Estimates, from a fitted model

Columns: ML-estimated E_g [eV]; ML-estimated total thermal conductivity [W/mK]
BaMgO6Ti2 (R-3, #148) | 3.53, 2.64
Y2CdAg4TeS9 | 1.69, 0.489
Ca3Si1.92Sn0.08As4 | 1.34, 2.65
H3C4CsF2 (Pbca, #61) | 5.54, 1.36
Cs2CeSb2O7 | 2.48, 1.61
RbAuS3 | 2.08, 0.94
As2Mo0.85W0.15O6 | 2.44, 2.40
MnAg2GeSe4 | 1.53, 0.490
K0.6Rb0.4SnI3 | 1.73, 0.313
AgZn2In0.75Ga0.25Te4 | 1.29, 1.66
LiBi2.7In0.3Cl2O4 | 3.19, 0.86
KLaSnSe4 | 2.07, 0.86
K0.15Li0.85PrPdO3 | 1.51, 2.89
Nd2NiMnO6 | 1.47, 2.83
Ga2VNiO6 | 1.85, 3.20
B0.1Ga0.9N (P63mc, #186) | 3.52, 18.5
Cs2Co0.01Pd0.99Se8 | 1.44, 0.74
Fe2PdO4 | 1.26, 7.7
Zn5SeO4 | 2.51, 8.1
NaTa3(TeO6)2 | 4.09, 1.52
Si0.54Ge0.46Sb | 0.65, 8.0
B0.8Cr0.2PS4 | 2.15, 3.27
Ag3AlSe3 | 1.65, 0.294
ZnCdGeS4 | 3.06, 1.92